These notes report only estimates from a machine-learned model of what the named methods would give, not calculations or measurements. Some random noise has been added.

Within surrogate DFT (r2SCAN), the interfacial segregation energy for the Ti₂Ga₃/Ge (111) heterointerface hosting an extra sulfur atom between lattice sites (remark: an idealized interface) comes to -2.1 eV.
For an overlayer of Mo (110) on Y₂O₃ (110) with 1/2 ML of nitrogen at the buried interface (remark: not checked against measurements), the impurity-modified work of separation at the surrogate DFT (r2SCAN) level of theory is 1.0 J/m².
In this work, the binding energy (positive if they attract) (between neutral defects) for Sn on Sr's site next to vanadium on Ti's site in tetragonal SrTiO3 (I4/mcm) at the surrogate hybrid DFT (HSE06) level is about 0.5 eV.
For Au on Zn's site next to interstitial Cr in InGaZnO4 (P2/m, an ordered alloy), the surrogate hybrid DFT (HSE06) association energy for neutral defects (positive = bound) is 3.4 eV.
